Machine-learning estimates for possibly hypothetical materials (not first-principles results):

Formula, Space group, System, Theory, Remark, Result
GaN channel with an a-Er2Ru2O7 dielectric, -, -, ML-r2SCAN with hybrid band edges, a learned potential made the glass; this method failed a lab check; 4f levels left out, "conduction band offset (CBO, Er2Ru2O7 relative to GaN) 0.55 eV"
Al2IrO6, P-31m, (0001) surface, an ML model of the study of adsorption in HSE06 (starting from r2SCAN's structures), -, HSE06 adsorption energy of H -1.88 eV
CoGa3 on O-terminated diamond(111), -, -, ML-r2SCAN with HSE06 band edges, this method failed a lab check, electron injection barrier 4.04 eV
MgGeP2, I-42d, Sb on Ge's site, ML-r2SCAN with HSE06 band edges, further charges may be stable, trap level Et − Ev (1+/0) 1.72 eV
Ru2Os6NbTaTh3, R-3m, -, ML-r2SCAN, -, ωp 3.00 eV
"MoSe2 (0001) (P6_3/mmc) covered by Li2O (111) (Fm-3m), lattice match 2", -, -, ML-r2SCAN+rVV10 with HSE06 band edges, -, band offset VBM(Li2O) − VBM(MoSe2) -0.23 eV
amorphous Si65Y25Sc10 oxynitride with 15% N, -, -, an ML model of a learned potential, -, ρ 3.30 g/cm^3
SnTl2Se5, P1, -, ML-r2SCAN+rVV10, without LO-TO splitting, highest Γ-point phonon frequency 255 1/cm
a-AlYOx (Al:Y = 56:44), -, -, ML-r2SCAN+rVV10, a learned potential made the glass, ρ 4.14 g/cm^3
TiN(001) on YOF(0001) (rhombohedral oxyfluoride structure), -, -, ML-r2SCAN+rVV10 with HSE06 band edges, -, electron injection barrier 1.46 eV
HeLa8N8, F-43m, -, ML-r2SCAN, -, effective mass (holes) 1.47 mₑ
Fm-3m PbF2(111) on Cmcm Ta3N5(001), -, -, ML-r2SCAN+rVV10 with HSE06 band edges, -, band offset VBM(PbF2) − VBM(Ta3N5) -2.25 eV
In (001)–monolayer GeSe interface, -, -, ML-r2SCAN+rVV10, -, unrelaxed interfacial cleavage energy 0.51 J m⁻²
InAlSb (12.5% In)/In0.625Ga0.375As0.5625Sb0.4375 on a (001) GaSb substrate, -, -, ML-HSE06 + spin-orbit coupling, this method failed a lab check, band offset VBM(In0.125Al0.875Sb) − VBM(In0.625Ga0.375As0.5625Sb0.4375) -0.04 eV
Sm2Si3H3N7, I4mm, -, ML-r2SCAN, -, "κL (avg., isotopically pure, 300 K, r2SCAN-BTE) 5.6 W m⁻¹ K⁻¹"
TaLa2LiO6, P-4, -, ML-r2SCAN, -, electron effective mass 3.2 mₑ